| compound | theory | band offset VBM(Na4OI2) − VBM(MoSe2) [eV] |
|---|---|---|
| Na4OI2(001) deposited on MoSe2(0001) | ML-r²SCAN+rVV10 with HSE06 band edges | -0.28 |